Surrogate-model predictions

monoclinic HfO2, complex of an extra F atom between lattice sites and an interstitial K atom at nearest-neighbour separation by ML-HSE06 => binding energy (positive if they attract) (between neutral defects) 4.96 eV
sinoite (Si2N2O), O on N's site next to interstitial Mn by ML-predicted HSE06 => stabilization energy of the pair in O_N(-1) + Mn_i(0) → O_N–Mn_i(-1) 1.93 eV
4H-SiC, P_Si-Cl_i complex by estimated HSE06 => neutral-state association energy 2.15 eV
HfZrO4 in Pc, Y atom occupying a Zr site beside N replacing an O atom, an ordered alloy by ML-estimated HSE06 => binding energy (attraction positive) for N_O(-1) + Y_Zr(-1) → N_O–Y_Zr(-2) -0.38 eV
zinc-blende ZnTe, Be on the Zn site paired with N substituting for Te by ML-HSE06 => binding energy (positive if they attract) (Be_Zn(0) + N_Te(-1) → Be_Zn–N_Te(-1)) -0.06 eV
α-Al2O3 in R-3c, Ca substituting for Al directly beside the Li-on-Al substitution by ML-estimated HSE06 => binding energy, neutral complex from neutral partners 1.48 eV
crystalline InGaZnO4, with Ga and Zn ordered in rows, Sb_Ga-Zr_In pair by estimated HSE06 => association energy for Sb_Ga(+2) + Zr_In(+1) → Sb_Ga–Zr_In(+3) -0.44 eV
wurtzite AlN in P63mc, La on Al's site next to Si on N's site by surrogate HSE06 => binding energy (positive if they attract) (La_Al(0) + Si_N(-1) → La_Al–Si_N(-1)) 0.07 eV
wurtzite ZnO, F_O-Fe_i pair by ML-HSE06 => binding energy of the pair in charge state +3 -1.11 eV
alpha-SnO in P4/nmm, Hf_Sn-F_i complex by ML-estimated HSE06 => binding energy (positive if they attract) (Hf_Sn(0) + F_i(0) → Hf_Sn–F_i(0)) 0.37 eV
β-Si3N4, Y at a site normally held by Si immediately neighbouring C at a site normally held by N by surrogate HSE06 => binding energy evaluated at the conduction band's bottom -1.26 eV
diamond cubic Si, Au_Si-Zn_Si pair by estimated HSE06 => charge-conserving binding energy for Au_Si(0) + Zn_Si(-2) → Au_Si–Zn_Si(-2) 1.12 eV
cubic Y2O3, substitutional F on the O site and substitutional Be on the Y site side by side by estimated HSE06 => binding energy for all-neutral constituents 4.76 eV
zinc-blende ZnS, B on Zn's site next to Si on S's site by surrogate HSE06 => energy gain upon B_Zn(+1) + Si_S(-1) → B_Zn–Si_S(0) 1.37 eV
alpha-quartz SiO2 in P3221, Zn at a site normally held by Si with Re at a site normally held by Si as its nearest neighbour by ML-predicted HSE06 => association energy for Re_Si(+1) + Zn_Si(-1) → Re_Si–Zn_Si(0) 2.79 eV
β-Ga2O3, Mo on Ga's site next to interstitial Ga by ML-estimated HSE06 => binding energy when E_F lies at the host's own trapped hole's level -2.8 eV